Estimated by a model fitted to DFT

estimated r²SCAN+rVV10 gives Pnma BaH2 (001) grown on R3m InSe (0001) an ideal work of separation (W_sep) of 0.4 J/m^2.